Formula, Space group, Method, Result
AgSbTeSe, "Cm, No. 8", ML-r²SCAN+rVV10, CIELAB lightness L* 79.4
calcium nickel germanide (CaNi4Ge2), "P42/mnm, No. 136", ML-r2SCAN, imaginary part of the dielectric constant due to interband transitions at 1.25 eV 30.5